Nitrogen substituting for oxygen in zinc silicate-II was studied in ML-r2SCAN with HSE06 band edges (remark: further charges may be stable), where its acceptor ionization energy (0/-1) equals 3.12 eV.